Crystal, Symmetry, System, Functional, Remark, Result
trigonal CaPtP2, P3m1, -, ML-r2SCAN meta-GGA, -, lowest unscreened intraband plasma energy over electric-field directions 1.96 eV
tetragonal HfZr2Ru5Ni2, P4/mbm, -, ML-r2SCAN meta-GGA, -, interband part of Im ε(ω) at a photon energy of 1.5 eV 31.7
monoclinic Ca9Mn8Ga4Ni6, C2/c, -, ML-r2SCAN meta-GGA, -, net spin moment 0.002 μ_B/atom
Na2Ga3AgGe2O10, Cm, -, ML-r2SCAN meta-GGA, -, ionic dielectric constant ε_ion 4.9
La6Hf2Te3S, C2/m, -, ML-r²SCAN+rVV10, -, imaginary dielectric function ε2(633 nm) 9.9
Sr3MnON2, P4/mmm, at 300 K, ML-r2SCAN meta-GGA, -, upper cut-off frequency enclosing 90% of the integrated spectral thermal conductivity κ(ω) 176 1/cm
CdNiVO(PO4)2, Pnma, -, ML-r²SCAN+U and HSE06, -, strongest infrared line wavenumber 968 1/cm
BeAu on O-terminated diamond(110), -, -, ML-r²SCAN with HSE06 band edges, this method failed a lab check, p-type Schottky barrier 2.06 eV
tetragonal Sc4SrAl5, P4/mmm, -, ML-r2SCAN meta-GGA, -, lowest unscreened intraband plasma energy over electric-field directions 1.90 eV
tetragonal CoTcGeO, I4mm, -, ML-r2SCAN meta-GGA, -, absolute value of the spin polarization at EF 0.5 %
Zr3AsP, Cmcm, -, ML-r2SCAN meta-GGA, -, volume-normalized absorption cross section of a small nanosphere in water (400–700 nm) 16.7 μm²/μm³
tetragonal Ag2CuSnSe4, I-42m, -, ML-r²SCAN+rVV10, -, bulk modulus B 58 GPa
tetragonal NbTi5Mo4, P4/mmm, -, ML-r2SCAN meta-GGA, -, interband part of Im ε(ω) at a photon energy of 1.5 eV 21.6
cubic Hf3Ir, Pm-3m, -, ML-r2SCAN meta-GGA, -, solar absorptance at zero transmittance 39.3 %
tetragonal Sc2AuZn3Ga4, P-4m2, -, ML-r2SCAN meta-GGA, -, lowest bulk plasmon energy 13.8 eV
tetragonal Ra4Ga2Te2Se5 (100) surface, P4/mbm, from the bulk band edges, ML-HSE06 hybrid DFT, -, conduction band minimum below the vacuum level 2.48 eV
tetragonal ScAl2N3, I4/mmm, -, ML-r2SCAN meta-GGA, -, lattice vibrational free energy at 600 K 5 meV per atom
orthorhombic Fe2ReIn, Cmcm, -, ML-r2SCAN meta-GGA, -, interband part of Im ε(ω) at a photon energy of 1.25 eV 33.0
monoclinic HfNa2O5, Cc, -, ML-r²SCAN+U, -, estimated Eg (direct) 4.02 eV
triclinic K4U2TeO10, P-1, -, ML-r²SCAN+U+rVV10 shifted to the HSE06 gap, -, refractive index at a wavelength of 589 nm 2.01
Li5In2Te5Au, I4/mmm, -, ML-r²SCAN and r²SCAN+rVV10, -, ionic dielectric constant ε_ion 13.4
C21H12F3AsO3, P-1, -, ML-r²SCAN+rVV10, -, cohesive energy 5.36 eV/atom
tetragonal LuCr2Ge2, I4/mmm, -, ML-r2SCAN meta-GGA, -, Poisson's ratio (μ) 0.255
triclinic KZrCl14, P1, -, ML-r²SCAN+rVV10, -, hole effective mass along the c axis 12.2 m₀
Al5Fe4Co4Ni5, P-42m, -, ML-r2SCAN meta-GGA, -, P-wave velocity VP 6.51 km s⁻¹
CuNi2AsO6, P1, -, ML-r²SCAN+U, -, volume per atom 9.57 Å3/atom
rhombohedral La3ScMo4N12, R-3, -, ML-r2SCAN meta-GGA, -, volumetric mass density 6.40 g/cm^3
orthorhombic Ca3YO4, Cmmm, -, ML-r2SCAN meta-GGA, -, volumetric mass density 4.07 g/cm^3
monoclinic KCoO3, C2/c, -, ML-r²SCAN+U, -, mdh* 13.4 m₀
monoclinic Y2Fe14Ga3C2, C2/m, -, ML-r2SCAN meta-GGA, -, energetic preference for ferromagnetism over the lowest-lying alternative ordering 26 meV per magnetic atom
monoclinic ordered Ge4SiH9, P2_1/c, -, ML-r²SCAN+rVV10, -, mdh* 3.37 m₀
rhombohedral La2MgZrO6, R-3, -, ML-r2SCAN meta-GGA, -, volumetric mass density 6.21 g/cm^3